| Formula | Space group | Functional | Phonon free energy F_ph(100 K) [meV/atom] |
|---|---|---|---|
| GeBr2 | P6_3mc, hexagonal | ML-r2SCAN+rVV10 | 8.5 |
| Ba2DyV3O11 | P21/c | ML-r2SCAN | 64.9 |